Estimates from a network trained on simulations for known or invented materials (not simulated directly)

Within ML-r²SCAN with HSE06's shift, Ti0.85Bi0.13W0.02O1.96 glass (remark: a learned potential made the glass; this method failed a lab check) is found to have a refractive index at 633 nm of 2.44.

aluminum strontium zirconium oxynitride glass (Sr/(Al+Sr+Zr) = 0.36, Zr/(Al+Sr+Zr) = 0.21, N/(N+O) = 0.06) was studied in ML-r²SCAN with HSE06's shift (remark: a learned potential made the glass; this method failed a lab check), where its refractive index at 633 nm equals 1.83.

Hf0.51Sr0.25Zr0.14Al0.1O1.7 glass was studied in ML-r²SCAN with HSE06's shift (remark: a learned potential made the glass; this method failed a lab check), where its refractive index at 633 nm equals 1.96.

Within ML-r²SCAN with HSE06's shift, W0.42N0.34H0.24 glass (mass density 2.407 g cm⁻³) (remark: a learned potential made the glass; this method failed a lab check) is found to have a refractive index at 633 nm of 2.7.